Estimates, from a fitted model

ML-estimated band gap [eV]
La0.1Al1.9CdO4: 4.7
Rb3AsS4 (Pnma): 3.0
Cl0.03Br0.97: 2.1
Ga0.796In0.204As0.12Sb0.88: 0.54
Sm2SiBi4Br2O10: 2.8
Rb3In0.6Ga1.4As3: 1.2
Nd4S3O4: 2.6
La5As2S9Cl2.97Br0.03: 2.9
Rb2Nd2Ti3O10: 3.4
CaMg2SnBi2Se8: 0.9
La0.7Ga0.3As: 0.39
Ba2GeSe2S2: 2.7
KNbS2O7: 3.7
Ba0.4Mg1.6Te3O8: 3.9
RbV(SO4)2: 2.3
Ga0.98Si0.02Se: 2.1